Machine-learning estimates, not calculations

Crystal & Symmetry & System & Theory & Result \\
\hline
rutile GeO2 & - & 1NN complex of a single S atom replacing O with the N_O substitutional defect & estimated HSE06 & binding energy of the pair in charge state -1 0.09 eV \\
InGaZnO4 & P2/m & Hf on In's site next to Si on Zn's site, an ordered alloy & ML-HSE06 & binding energy (positive if they attract) (Hf_In(+1) + Si_Zn(+2) → Hf_In–Si_Zn(+3)) -0.39 eV \\
diamond cubic Si & - & interstitial Co atom as a nearest neighbour of the Co interstitial & estimated HSE06 & charge-conserving binding energy for Co_i(0) + Co_i(+1) → Co_i–Co_i(+1) 0.2 eV \\
bixbyite In2O3 & Ia-3 & nearest-neighbor pair of Si on the In site and Ga substituting for O & ML-HSE06 & pair binding energy for a Fermi level at mid-gap 0.61 eV \\
tetragonal SnO & - & 1NN complex of a single H interstitial with Mo substituting for Sn & surrogate HSE06 & binding energy (positive if they attract) (Mo_Sn(+1) + H_i(+1) → Mo_Sn–H_i(+2)) -0.11 eV \\
zinc-blende ZnTe & - & P on Te's site next to Si on Te's site & ML-HSE06 & energy gain upon P_Te(-1) + Si_Te(0) → P_Te–Si_Te(-1) 0.35 eV \\
monoclinic HfO2 & - & Lu on Hf's site next to a vacancy of Hf & ML-HSE06 & binding energy of the complex formed via Lu_Hf(-1) + v_Hf(-2) → Lu_Hf–v_Hf(-3) -0.02 eV \\
rhombohedral LaAlO3 & - & vacancy on the Al sublattice directly beside the Cu interstitial & ML-estimated HSE06 & reaction energy gain for v_Al(-3) + Cu_i(+1) → v_Al–Cu_i(-2) 2.13 eV \\
2H-WS2 & - & complex of a silicon atom occupying a tungsten site and a Fe_i interstitial & ML-HSE06 & Fermi-level-dependent binding energy at mid-gap 2 eV \\
wurtzite AlN & - & calcium in place of one aluminum atom next to an extra, interstitial nitrogen atom & surrogate HSE06 & complex binding energy for total charge +1 1.24 eV \\
wurtzite GaN & P63mc & interstitial N next to interstitial vanadium (V, which isn't a vacancy) & ML-predicted HSE & pairing energy (Fermi energy at the valence band edge, isolated defects minus complex) -1.01 eV \\
4H-SiC & - & substitutional Pt impurity at the C site neighboring a substitutional vanadium impurity at the Si site & estimated HSE06 hybrid DFT & binding energy Eb for Pt_C′ + vanadium_Si′ → (Pt_C-vanadium_Si)′′ (positive if bound) 0.88 eV \\
diamond-cubic Ge & - & aluminum replacing a germanium atom paired with zinc at a germanium site & estimated HSE06 & binding energy of the neutral pair -0.13 eV \\
zinc-blende GaAs & F-43m & W on Ga's site next to interstitial Ni & ML-predicted HSE06 & pair binding energy for a Fermi level at the conduction band's bottom 0.42 eV \\
β-Si3N4 & - & Ba on Si's site next to Si on N's site & surrogate HSE06 & binding energy of the pair in charge state +2 4.57 eV \\
rutile TiO$_2$ & P4$_2$/mnm & vanadium in an interstitial position complexed with a P-for-Ti substitution & ML-DFT-HSE06 & binding energy (positive if they attract) (Fermi level at the host's own trapped hole's level) 0.5 eV \\
periclase (MgO) & - & extra, interstitial Cu atom beside a Cu atom occupying a Mg site & ML-predicted HSE06 & binding energy (Fermi level at the valence band's top) -0.62 eV \\
alpha-quartz SiO2 & - & Re on the Si site next to substitutional S on the O sublattice & estimated HSE06 & energy gain upon Re_Si(0) + S_O(0) → Re_Si–S_O(0) 0.81 eV \\
rutile SnO2 & - & first-neighbour pair formed by B at a site normally held by Sn and Zn occupying one Sn site & ML-estimated HSE06 & energy gain upon B_Sn(+1) + Zn_Sn(+1) → B_Sn–Zn_Sn(+2) 0.92 eV \\
monoclinic ZrO2 & - & nearest-neighbor pair of a N atom at an interstitial site and a Mn atom occupying a Zr site & estimated HSE06 & complex binding energy for total charge +4 0.15 eV \\
wurtzite BeO & - & 1NN complex of an empty O lattice site with substitutional Si on the Be site & ML-predicted HSE06 & binding energy (positive if they attract) (Si_Be(+2) + v_O(0) → Si_Be–v_O(+2)) 1.57 eV \\
bulk 2H-MoS2 & - & W substituting for Mo as a nearest neighbour of substitutional W on the Mo site & estimated HSE06 & binding energy associated with W_Mo(0) + W_Mo(0) → W_Mo–W_Mo(0) -0.17 eV \\
h-BN & P63/mmc & C on N's site next to P on N's site & ML-HSE06 & energy released by the reaction C_N(-1) + P_N(0) → C_N–P_N(-1) 0.13 eV \\
β-Ga2O3 & - & 1NN complex of W at a site normally held by Ga with Hf substituting for Ga & surrogate HSE06 & stabilization energy of the pair in Hf_Ga(+1) + W_Ga(+1) → Hf_Ga–W_Ga(+2) -0.31 eV \\